Surrogate-model predictions

estimated HSE06 gives one Hf atom in an interstitial position with a single Nb atom replacing Hf as its nearest neighbour in monoclinic HfO2 [P21/c] a binding energy of the complex formed via Nb_Hf(-1) + Hf_i(+1) → Nb_Hf–Hf_i(0) of 1.34 eV.
ML-HSE06 gives As on the C site next to Br replacing a Si atom in 3C-SiC a fixed-charge binding energy (q = +2) of 0.16 eV.